ML estimates (not calculations).

Ti₄AgIn [Cmmm, #65]
functional: ML-DFT (r2SCAN)
estimated band gap: 0.00 eV

BaPtO3 [Pbcm], (110) surface, from the bulk band edges
functional: ML-DFT (r2SCAN)
ionization potential: 3.96 eV